Estimates for ideal, clean interfaces

monoclinic MoO2(010)/ScPd3(111) stack by estimated r2SCAN+rVV10 -> work of separation 2.15 J/m²
P21/c Pd7Se2(001) on P63/mmc WS2(0001) by estimated r2SCAN+rVV10 (remark: this method failed a lab check: work of separation) -> work of separation 0.63 J/m²
CuGaSe2(101)/Rb2Te(110) stack by estimated r2SCAN+rVV10 -> work of separation 0.55 J/m²
film of Ru(0001) on W2C(101) (ζ-Fe2N structure) by estimated r2SCAN+rVV10 (remark: this method has passed no lab check, and failed one on pairs that react) -> work of separation 4.87 J/m²
Fm-3m Cu(110) on I4/mmm TaNi2(112) by estimated r2SCAN+rVV10 -> work of separation 3.87 J/m²
β-W(100)/Ni(111) stack by estimated r2SCAN+rVV10 -> work of separation 5.05 J/m²
TiB2(0001)/YNiSb(110) stack by estimated r2SCAN+rVV10 (remark: this method failed a lab check: work of separation) -> work of separation 3.46 J/m²
film of Zn(0001) on Nb2O5(110) (B-type pentoxide structure) by estimated r2SCAN+rVV10 (remark: this method failed a lab check: a work of adhesion's change between two substrates) -> work of separation 0.68 J/m²
SiGe(110)/InGaN2(100) [wurtzite (11-20)] stack by estimated r2SCAN+rVV10 -> work of separation 2.1 J/m²
film of Ce(001) on Li3PO4(010) (lithiophosphate structure) by estimated r2SCAN+rVV10 (remark: this method failed a lab check: a work of adhesion's change between two substrates) -> work of separation 0.71 J/m²
Pm-3m Pd3Sn(111) on Fm-3m Ag(100) by estimated r2SCAN+rVV10 -> work of separation 2.37 J/m²
film of Al(001) on RhSi(110) (FeSi structure) by estimated r2SCAN+rVV10 (remark: this method has passed no lab check, and failed one on pairs that react) -> work of separation 2.27 J/m²
I4/mmm In(001) on Fm-3m KI(100) by estimated r2SCAN+rVV10 (remark: this method failed a lab check: work of separation) -> work of separation 0.28 J/m²
Sr2TiO4(001)/CaPtF6(01-12) stack by estimated r2SCAN+rVV10 -> work of separation 0.69 J/m²
HfB2(11-20)/Pd3Te2(110) stack by estimated r2SCAN+rVV10 -> work of separation 2.93 J/m²
ThP(100)/Rh(111) stack by estimated r2SCAN+rVV10 -> work of separation 3.61 J/m²